# Output of a DFT surrogate for known or invented materials (not calculations)

Compound; Symmetry; Theory; ΔH_f [eV atom⁻¹]
monoclinic LaSeO4F; C2/m; ML-r²SCAN; -2.21